BaLi2Bi2 in P-3m1 (at 300 K) was studied in ML-r²SCAN+rVV10, where its median free path (heat carriers) equals 33.0 nm.

Mg<sub>2</sub>CoTe<sub>3</sub> in P3<sub>2</sub>, trigonal (300 K) was studied in ML-r²SCAN+rVV10, where its median free path (heat carriers) equals 104 nm.

Within ML-r2SCAN meta-GGA, Na<sub>2</sub>SrV<sub>4</sub>O<sub>12</sub> in P4/nbm, tetragonal (300 K) is found to have a median free path (heat carriers) of 11.4 nm.

Fr<sub>5</sub>InTe<sub>4</sub> in C2, monoclinic (300 K) was studied in ML-r2SCAN meta-GGA, where its median free path (heat carriers) equals 10.0 nm.

Within ML-r2SCAN meta-GGA, Sr<sub>5</sub>MgTa<sub>2</sub>PtO<sub>13</sub> in P2<sub>1</sub>/c, monoclinic (300 K) is found to have a median free path (heat carriers) of 17.5 nm.

Ba<sub>4</sub>RaSi<sub>2</sub>N<sub>6</sub> in Fddd, orthorhombic (300 K) was studied in ML-r2SCAN meta-GGA, where its median free path (heat carriers) equals 4.2 nm.

Within ML-r²SCAN+rVV10, K<sub>3</sub>BSe<sub>3</sub> in P2<sub>1</sub>3, cubic (300 K) is found to have a median free path (heat carriers) of 8.5 nm.

Within ML-r2SCAN meta-GGA, MgTiF<sub>6</sub> in R-3, rhombohedral (300 K) is found to have a median free path (heat carriers) of 7.1 nm.

Within ML-r2SCAN meta-GGA, HgCd5S6 in C2/m (at 300 K) is found to have a median free path (heat carriers) of 15.4 nm.

GdErO<sub>4</sub> in P2<sub>1</sub>2<sub>1</sub>2<sub>1</sub>, orthorhombic (300 K) was studied in ML-r2SCAN meta-GGA, where its median free path (heat carriers) equals 52 nm.

Ca2CoWO6 in #14 (for T = 300 K) was studied in ML-r²SCAN+U, where its median free path (heat carriers) equals 29.2 nm.

In<sub>2</sub>SnAs<sub>2</sub>PbO<sub>12</sub> in P-31c, trigonal (300 K) was studied in ML-r2SCAN meta-GGA, where its median free path (heat carriers) equals 46 nm.

Within ML-r²SCAN+rVV10, Ca<sub>4</sub>Cd<sub>2</sub>CoS<sub>7</sub> in P2<sub>1</sub>2<sub>1</sub>2<sub>1</sub>, orthorhombic (300 K) is found to have a median free path (heat carriers) of 21.2 nm.

Within ML-r²SCAN+U, AgFeAuF<sub>6</sub> in R-3, rhombohedral (300 K) is found to have a median free path (heat carriers) of 6.0 nm.

Within ML-r²SCAN+rVV10, Rb<sub>4</sub>YCr<sub>2</sub>InSe<sub>9</sub> in Pm, monoclinic (300 K) is found to have a median free path (heat carriers) of 10.7 nm.

PtB2S4 in P21/c (at 300 K) was studied in ML-r2SCAN meta-GGA, where its median free path (heat carriers) equals 173 nm.

Rb<sub>2</sub>TaTe<sub>3</sub> in P-1, triclinic (300 K) was studied in ML-r²SCAN+rVV10, where its median free path (heat carriers) equals 9.7 nm.

Within ML-r2SCAN meta-GGA, K2Cu2GeS4 in Fddd (at 300 K) is found to have a median free path (heat carriers) of 9.8 nm.

ThAg<sub>2</sub>P<sub>2</sub> in P-3m1, trigonal (300 K) was studied in ML-r2SCAN meta-GGA, where its median free path (heat carriers) equals 26.3 nm.

Li<sub>3</sub>AlMo<sub>2</sub>O<sub>6</sub>(AsO<sub>4</sub>)<sub>2</sub> in P-1, triclinic (300 K) was studied in ML-r2SCAN meta-GGA, where its median free path (heat carriers) equals 6.1 nm.

MgAlB<sub>3</sub>O<sub>7</sub> in Cmme, orthorhombic (300 K) was studied in ML-r2SCAN meta-GGA, where its median free path (heat carriers) equals 78 nm.

TiSnGeRuF<sub>10</sub> in R-3, rhombohedral (300 K) was studied in ML-r²SCAN+U, where its median free path (heat carriers) equals 2.63 nm.

Within ML-r²SCAN+rVV10, Cs<sub>2</sub>SiGeHBr in P2<sub>1</sub>/m, monoclinic (300 K) is found to have a median free path (heat carriers) of 10.9 nm.

ZnAl<sub>2</sub>SnN<sub>4</sub> in I-4, tetragonal (300 K) was studied in ML-r2SCAN meta-GGA, where its median free path (heat carriers) equals 373 nm.

Within ML-r2SCAN meta-GGA, LaWN3 in C2/c (at 300 K) is found to have a median free path (heat carriers) of 34.2 nm.

MgSc2SnO6 in R3 (at 300 K) was studied in ML-r2SCAN meta-GGA, where its median free path (heat carriers) equals 88 nm.

Within ML-r²SCAN+rVV10, SrMgSn<sub>2</sub>Te<sub>6</sub>As<sub>8</sub> in I-4, tetragonal (300 K) is found to have a median free path (heat carriers) of 5.5 nm.

Nd2CdSe2S2 in P21 (at 300 K) was studied in ML-r²SCAN+rVV10, where its median free path (heat carriers) equals 26.3 nm.

Within ML-r2SCAN meta-GGA, GaWN<sub>3</sub> in Ama2, orthorhombic (300 K) is found to have a median free path (heat carriers) of 90 nm.

Within ML-r2SCAN meta-GGA, LaYGa<sub>2</sub>O<sub>6</sub> in Pmc2<sub>1</sub>, orthorhombic (300 K) is found to have a median free path (heat carriers) of 46 nm.

SrSn(PO<sub>4</sub>)<sub>2</sub> in C2/c, monoclinic (300 K) was studied in ML-r2SCAN meta-GGA, where its median free path (heat carriers) equals 21.3 nm.

Within ML-r²SCAN+rVV10, TlYTe<sub>2</sub> in R-3m, rhombohedral (300 K) is found to have a median free path (heat carriers) of 14.0 nm.